ML-DFT (r2SCAN) predicts that the (013) face of Ba2AgSe2 (Immm, orthorhombic) has a vacuum work function of 2.4 eV.

ML-r2SCAN+rVV10 predicts that Fm-3m K2PdCl6(111)/Fm-3m Mg2Ge(111) (remark: this method failed a lab check) has an interfacial work of separation of 1.3 J/m2.